Within an ML model of a dielectric-dependent hybrid + SOC, the NaTaO3/Ca0.5Pb0.5Sn0.5Ti0.5O3 heterojunction, pseudomorphic on KTaO3(001) (remark: this method failed a lab check) is found to have a hole barrier from the first layer into the second of -1.15 eV.

the NaTaxNb1−xO3 (x = 0.25)/LaScO3 heterojunction, pseudomorphic on K0.5Ag0.5NbO3(001) was studied in an ML model of a dielectric-dependent hybrid + SOC (remark: this method failed a lab check), where its hole barrier from the first layer into the second equals 0.03 eV.

AgTaO3/KNbO3 on NaTaO3(001) was studied in an ML model of a dielectric-dependent hybrid + SOC (remark: this method failed a lab check), where its hole barrier from the first layer into the second equals 0.71 eV.

Within an ML model of a dielectric-dependent hybrid + SOC, the SrTiO3/BaxCa1−xSnO3 (x = 0.5) heterojunction, pseudomorphic on SrTiO3(001) (remark: this method failed a lab check) is found to have a hole barrier from the first layer into the second of 1.00 eV.

the BaSnO3/BaxSr1−xTiO3 (x = 0.5) heterojunction, pseudomorphic on KTa0.5Sb0.5O3(001) was studied in an ML model of a dielectric-dependent hybrid + SOC (remark: this method failed a lab check), where its hole barrier from the first layer into the second equals -0.89 eV.

the KTaxSb1−xO3 (x = 0.75)/YInO3 heterojunction, pseudomorphic on Sr0.5Pb0.5HfO3(001) was studied in an ML model of a dielectric-dependent hybrid + SOC (remark: this method failed a lab check), where its hole barrier from the first layer into the second equals -0.19 eV.

Within an ML model of a dielectric-dependent hybrid + SOC, the PbTiO3/BiYO3 heterojunction, pseudomorphic on CaTiO3(001) (remark: this method failed a lab check) is found to have a hole barrier from the first layer into the second of -0.01 eV.

Within an ML model of a dielectric-dependent hybrid + SOC, the PbHfO3/BiScxIn1−xO3 (x = 0.25) heterojunction, pseudomorphic on KTaO3(001) (remark: this method failed a lab check) is found to have a hole barrier from the first layer into the second of -0.10 eV.

Within an ML model of a dielectric-dependent hybrid + SOC, the LaGaxSc1−xO3 (x = 0.75)/AgTaO3 heterojunction, pseudomorphic on NaTaO3(001) (remark: this method failed a lab check) is found to have a hole barrier from the first layer into the second of -0.78 eV.

Within an ML model of a dielectric-dependent hybrid + SOC, the BiInO3/KTaxSb1−xO3 (x = 0.75) heterojunction, pseudomorphic on SrTiO3(001) (remark: this method failed a lab check) is found to have a hole barrier from the first layer into the second of 1.23 eV.

Within an ML model of a dielectric-dependent hybrid + SOC, β-Al0.5In0.25Ga1.25O3/β-AlIn0.5Ga0.5O3 on β-AlGaO3(−201) (remark: this method failed a lab check) is found to have a hole barrier from the first layer into the second of -0.09 eV.

Within an ML model of a dielectric-dependent hybrid + SOC, the LaInO3/CaSnO3 heterojunction, pseudomorphic on KNbO3(001) (remark: this method failed a lab check) is found to have a hole barrier from the first layer into the second of 1.00 eV.